Surrogate-model predictions

fluorite CeO2, La on Ce's site next to interstitial Fe | surrogate HSE06 | binding energy for all-neutral constituents 2.91 eV
cubic BN, first-neighbour pair formed by interstitial K and H at an interstitial site | estimated HSE06 | binding energy (positive if they attract) (between neutral defects) 3.35 eV
zinc-blende GaAs, Cd replacing a Ga atom next to a Li interstitial | ML-HSE06 | neutral-state association energy 1.77 eV
monoclinic HfO2, Lu_Hf-Mg_Hf pair | ML-predicted HSE06 | binding energy (positive if they attract) (Lu_Hf(+1) + Mg_Hf(+1) → Lu_Hf–Mg_Hf(+2)) 0.7 eV
bulk 2H-WS2, one Si atom in place of a host W atom as a nearest neighbour of Mn occupying one W site | surrogate HSE06 | binding energy at E_F = the conduction band's bottom -0.5 eV
wurtzite AlN, C_Al-K_Al complex | ML-HSE06 | binding energy of the complex formed via C_Al(+1) + K_Al(0) → C_Al–K_Al(+1) 1.78 eV
wurtzite ZnO, nearest-neighbour pair of the In-on-Zn substitution and one Na atom in an interstitial position | ML-predicted HSE06 | fixed-charge binding energy for In_Zn(+1) + Na_i(+1) → In_Zn–Na_i(+2) -0.48 eV
cassiterite (SnO2), nearest-neighbor pair of Mg on the Sn site and an Al atom occupying a Sn site | ML-HSE06 | fixed-charge binding energy for Al_Sn(-1) + Mg_Sn(0) → Al_Sn–Mg_Sn(-1) 0.72 eV
wurtzite GaN, nearest-neighbour pair of Si on the Ga sublattice and Ti on the Ga sublattice | ML-HSE06 | complex binding energy, Si_Ga(+1) + Ti_Ga(0) → Si_Ga–Ti_Ga(+1) 0.08 eV
diamond cubic Si [Fd-3m], interstitial Be with the Si monovacancy as its nearest neighbour | ML-HSE06 | binding energy of the neutral pair 2.3 eV
Cu2O [Pn-3m], Ca on the Cu sublattice in the first coordination shell of the Li-on-Cu substitution | surrogate HSE06 | pair binding energy at total charge -1 0.11 eV
monoclinic ZrO2 [P21/c], complex of silver on the zirconium site and an In_Zr substitution | ML-predicted HSE06 | binding energy (positive if they attract) (Fermi level at the conduction band's bottom) -0.39 eV
germanium, Au on the Ge sublattice with the Ga_Ge substitutional defect as its nearest neighbour | estimated HSE06 | fixed-charge binding energy (q = +1) 0.51 eV
zinc-blende CdTe, substitutional O on the Te site with the B_Cd substitutional defect as its nearest neighbour | ML-HSE06 | binding energy, neutral complex from neutral partners 0.11 eV
quartz (SiO2) [P3221], Sr on the Si sublattice immediately neighbouring interstitial H | surrogate HSE06 | charge-neutral pair binding energy 6.11 eV
β-Ga2O3 [C2/m], Ca on Ga's site next to P on Ga's site | ML-estimated HSE06 | binding energy evaluated at the conduction band's bottom 0.42 eV